CuNbO<sub>3</sub>(110) with a zirconium disilicide (010) overlayer was studied in ML-r2SCAN+rVV10 with HSE06 band edges (remark: this method failed a lab check), where its φ<sub>Bp</sub> equals 1.82 eV.

lutetium oxide (100) with a tantalum disulfide (0001) overlayer was studied in ML-r2SCAN+rVV10 with HSE06 band edges (remark: this method failed a lab check), where its φ<sub>Bp</sub> equals 2.28 eV.

cubic lanthanum aluminate (110) with an AlB2-type yttrium disilicide (11-20) overlayer, lattice match 2 was studied in ML-r2SCAN+rVV10 with HSE06 band edges (remark: this method failed a lab check), where its φ<sub>Bp</sub> equals 4.09 eV.

Within ML-r2SCAN+rVV10 with HSE06 band edges, rhombohedral indium monoselenide (0001) with a zirconium(0001) overlayer (remark: this method failed a lab check) is found to have a φ<sub>Bp</sub> of 0.41 eV.

calcium orthovanadate (100) with a molybdenum disilicide (001) overlayer was studied in ML-r2SCAN+rVV10 with HSE06 band edges (remark: this method failed a lab check), where its φ<sub>Bp</sub> equals 4.24 eV.

Within ML-r2SCAN+rVV10 with HSE06 band edges, antimony telluride (0001) with a Ta<sub>2</sub>Se<sub>3</sub>(10-1) overlayer (remark: this method failed a lab check) is found to have a φ<sub>Bp</sub> of 0.21 eV.

silver indium sulfide (101) with a pentatitanium trisilicide (0001) overlayer was studied in ML-r2SCAN+rVV10 with HSE06 band edges (remark: this method failed a lab check), where its φ<sub>Bp</sub> equals 1.34 eV.

P6/mmm BaAg5(0001) on P42/nmc HfO2(100) was studied in ML-r2SCAN+rVV10 with HSE06 band edges (remark: this method failed a lab check), where its φ<sub>Bp</sub> equals 4.07 eV.

Within ML-r2SCAN+rVV10 with HSE06 band edges, Cu<sub>2</sub>CdSiSe<sub>4</sub>(110) with a niobium(111) overlayer (remark: this method failed a lab check) is found to have a φ<sub>Bp</sub> of 1.02 eV.

cubic lanthanum aluminate (110) with a titanium trialuminide (101) overlayer, lattice match 2 was studied in ML-r2SCAN+rVV10 with HSE06 band edges (remark: this method failed a lab check), where its φ<sub>Bp</sub> equals 4.25 eV.

Within ML-r2SCAN+rVV10 with HSE06 band edges, tetragonal germanium dioxide (100) with a chromium(110) overlayer (remark: this method failed a lab check) is found to have a φ<sub>Bp</sub> of 3.69 eV.

thorium diselenide (001) with a molybdenum(111) overlayer was studied in ML-r2SCAN+rVV10 with HSE06 band edges (remark: this method failed a lab check), where its φ<sub>Bp</sub> equals 1.06 eV.